Machine-learning estimates, not calculations

crystal	space group	system	functional	result
SiC	-	Y on C moving with a neighbouring V_C with charge +1, 3C	surrogate r2SCAN	migration enthalpy 6.2 eV
Y2O3	Ia-3	P migration by the interstitial mechanism, bixbyite, charge -1	ML-r2SCAN	migration barrier 1.4 eV
SnO2	P42/mnm	W interstitial, q = +4, rutile	surrogate r2SCAN	rate-limiting migration barrier 1.38 eV
fluorite CaF2	-	substitutional Ni on the Ca sublattice diffusing with a Ca vacancy [-1]	ML-predicted r2SCAN	migration barrier 2.15 eV
TiSi2	Fddd	Pd migration by the vacancy mechanism, C54, on Si's site, paired with a vacancy of Si	estimated r2SCAN	rate-limiting migration barrier 1.28 eV
zinc-blende BAs	-	Br_int in charge state -1	ML-predicted r2SCAN	energy barrier for diffusion (excluding formation) 1.53 eV
zinc-blende ZnSe	-	diffusing Hf interstitials in the +1 charge state	ML-r2SCAN	migration energy 1.33 eV
La2O3	-	Te atom at an interstitial site carrying total charge +2, hexagonal	ML-predicted HSE06	rate-limiting migration barrier 1.13 eV
wurtzite ZnO	-	As_Zn–V_Zn complex carrying total charge +1	surrogate r2SCAN	rate-limiting migration barrier 2.19 eV
tetragonal ZrO2	-	interstitial C in charge state +2	surrogate HSE06	energy barrier for diffusion (excluding formation) 1.32 eV
Sc2O3	Ia-3	interstitial As diffusion, bixbyite, charge +3	ML-estimated r2SCAN	migration enthalpy 1.85 eV
WSe2	-	mobile interstitial P in charge state +1, bulk 2H	estimated HSE06	kinetic barrier to long-range diffusion 1.1 eV
LiTaO3	-	interstitially diffusing Ge, q = 0, rhombohedral	surrogate HSE06	diffusion barrier 0.87 eV
In2O3	-	Mo on interstitial sites, q = +2, bixbyite	ML-r2SCAN	migration barrier 1.66 eV
wurtzite BeO	-	I in interstitial configuration, q = -1	ML-estimated HSE06	migration energy 1.92 eV
rock-salt MgO	-	interstitially diffusing Pt [+2]	ML-estimated HSE06	diffusion barrier 1.08 eV